{"compound": "Re3Pt in contact with ZrO2, with 7 interfacial O atoms per nm²", "method": "ML-r²SCAN", "remark": "a learned potential made the glass", "work of separation with slabs frozen at the interface geometry [J/m^2]": 2.42}
{"compound": "NiRh in contact with ZrO2", "method": "ML-r²SCAN", "remark": "a learned potential made the glass", "work of separation with slabs frozen at the interface geometry [J/m^2]": 1.92}